compound; method; remark; gate electrode EWF [eV]
crystalline AuBaC₂ on top of amorphous ZrO₂; ML-DFT (r2SCAN); "a learned potential made the glass; this method failed a lab check"; 3.7
FeSb on top of amorphous Al₂O₃; ML-DFT (r2SCAN); "a learned potential made the glass; this method failed a lab check"; 4.7
crystalline Sr on top of amorphous HfSiO₄, interfacial oxygen 2 nm⁻²; ML-DFT (r2SCAN); "a learned potential made the glass; this method failed a lab check"; 3.7
TiSi₃ on top of amorphous ZrO₂, interfacial oxygen 4.5 nm⁻²; ML-DFT (r2SCAN); "a learned potential made the glass; this method failed a lab check"; 3.9
BaCo on top of amorphous ZrO₂, interfacial oxygen 7 nm⁻²; ML-DFT (r2SCAN); "a learned potential made the glass; this method failed a lab check"; 3.5
HfPt on amorphous Al2O3; ML-DFT (r2SCAN); "a learned potential made the glass; this method failed a lab check"; 3.9
LuPb on amorphous HfO2; ML-DFT (r2SCAN); "a learned potential made the glass; this method failed a lab check"; 3.3
Tc3Rh on amorphous Al2O3; ML-DFT (r2SCAN); "a learned potential made the glass; this method failed a lab check"; 4.4
largely disordered Zr₃Rh on top of amorphous Al₂O₃; ML-DFT (r2SCAN); "a learned potential made the glass; this method failed a lab check"; 3.6
PdMn on top of amorphous ZrO₂; ML-DFT (r2SCAN); "a learned potential made the glass; this method failed a lab check"; 4.4
crystalline Pt₃Ta on top of amorphous SiO₂; ML-DFT (r2SCAN); "a learned potential made the glass; this method failed a lab check"; 4.8
crystalline Au3TaN4 on amorphous Al2O3 with 4.5 O/nm² between them; ML-DFT (r2SCAN); "a learned potential made the glass; this method failed a lab check"; 5.2